Calculated results with some random noise added

- monoclinic ZrO2, Ga in place of one Zr atom next to Ti on the Zr site: approximate HSE06 defect-pair binding energy for Ga_Zr(-1) + Ti_Zr(-1) → Ga_Zr–Ti_Zr(-2) 0.37 eV
- InGaZnO4 (P2/m), Ga_Zn-V_Zn pair, an ordered alloy: approximate HSE06 (remark: the host may rearrange around v_Zn(0)) neutral-state association energy 2.23 eV
- alpha-quartz SiO2 (P3221), As occupying one Si site next to a single Hf atom replacing Si: approximate HSE06 stabilization energy of the pair in As_Si(+1) + Hf_Si(0) → As_Si–Hf_Si(+1) 0.56 eV
- C-type Y2O3, substitutional calcium on the yttrium sublattice next to a nitrogen atom occupying an oxygen site: approximate HSE06 binding energy (attraction positive) for Ca_Y(-1) + N_O(+4) → Ca_Y–N_O(+3) 1.42 eV
- silicon, one Pt atom in place of a host Si atom next to Sb on the Si sublattice: approximate HSE06 complex binding energy, Pt_Si(-1) + Sb_Si(+1) + e⁻ → Pt_Si–Sb_Si(-1) 1.2 eV
- 2H-WS2 (P63/mmc), Nb on W's site next to interstitial H: approximate HSE06 complex binding energy with E_F at the conduction band's bottom -0.31 eV
- 3C-SiC (F-43m), Al on the Si site next to a vacant Si site: approximate HSE06 (remark: Al_Si–v_Si(+1) can rearrange into a lower defect; Al_Si–v_Si(0) can rearrange into a lower defect; Al_Si–v_Si can rearrange into a lower defect) +1/0 thermodynamic level (from VBM) -0.3 eV
- wurtzite GaN, Li replacing a Ga atom paired with a P_N substitution: approximate HSE06 (remark: Li_Ga–P_N(+2) can rearrange into a lower defect; Li_Ga–P_N can rearrange into a lower defect) energy lowering upon pairing, Li_Ga(+1) + P_N(+1) → Li_Ga–P_N(+2) 4.87 eV
- Hf0.5Zr0.5O2 in hafnia's polar orthorhombic form, with Hf and Zr in alternate (001) planes, single O vacancy and substitutional Ta on the Hf site on neighbouring sites: approximate HSE06 pair binding energy (Ta_Hf(-1) + v_O(-1) → Ta_Hf–v_O(-2)) 1.04 eV
- GaSb, Be_Ga–V_Ga pair in the -4 charge state, zinc-blende: approximate r2SCAN (remark: The guest and the vacancy have formal charges of one sign, so they may repel, and be kept together only by the definition) long-range migration barrier (in all three dimensions) 1.52 eV
- wurtzite AlN, complex of a single Ti atom replacing Al and Y at a site normally held by Al at nearest-neighbour separation: approximate HSE06 neutral complex dissociation energy 0.36 eV
- BN (F-43m), Mg on B moving with a neighbouring V_B carrying total charge -4, zinc-blende: approximate r2SCAN (remark: The guest and the vacancy have formal charges of one sign, so they may repel, and be kept together only by the definition) energy barrier for diffusion (excluding formation) (in all three dimensions) 2.99 eV
- ZnTe (F-43m), interstitial Ga atoms in the +1 charge state, zinc-blende: approximate r2SCAN energy barrier for diffusion (excluding formation) (in all three dimensions) 0.96 eV
- α-Al2O3, substitutional C on the O site with substitutional Ge on the Al site as its nearest neighbour: approximate HSE06 (remark: C_O–Ge_Al(-3) has rearranged away from the named sites) transition level above valence band (-1/-3) 6.68 eV
- monoclinic HfO2, nearest-neighbour configuration of a single Ti atom replacing Hf and one Sc atom in place of a host Hf atom: approximate HSE06 (remark: the host may rearrange around Sc_Hf–Ti_Hf(+1)) transition level above valence band (+2/+1) 0.39 eV
- bixbyite In2O3, Zn on In's site next to a vacancy of In: approximate HSE06 (remark: Zn_In–v_In(-4) may not be converged) binding energy of the pair in charge state -4 -1.15 eV
- rhombohedral LaAlO3 (R-3c), vacancy on the La sublattice in the first coordination shell of H at an interstitial site: approximate HSE06 (remark: v_La–H_i(-4) is lower with its parts further apart; at or just beyond a band edge in HSE06) E(-2/-4) − E_VBM 5.25 eV
- zircon, ZrSiO4, complex of one Al atom in place of a host Si atom and the F-on-O substitution at nearest-neighbour separation: approximate HSE06 binding energy in the neutral charge state 6.28 eV
- diamond (C), Be on C's site next to Ge on C's site: approximate HSE06 stabilization energy of the pair in Be_C(-2) + Ge_C(0) → Be_C–Ge_C(-2) -1.14 eV
- monoclinic Ga2O3, Al substituting for Ga in the first coordination shell of O at an interstitial site: approximate HSE06 +1/0 level relative to the VBM 1.49 eV
- ZB GaAs, Mg_Ga-O_As pair: approximate HSE06 binding energy evaluated at the valence band's top 1.47 eV
- GeO2 (P3121), interstitial Pt atoms, q = 0, α-quartz: approximate r2SCAN activation energy for migration (along [0 0 1]) 0.77 eV
- hexagonal La2O3, N replacing an O atom: approximate HSE06 0/-1 level, VBM-referenced 2.47 eV
- fluorite CaF2, La_Ca-O_F pair: approximate HSE06 (remark: the host may rearrange around La_Ca–O_F(-2); the host may rearrange around La_Ca(-1)) association energy for La_Ca(-1) + O_F(-1) → La_Ca–O_F(-2) 0.23 eV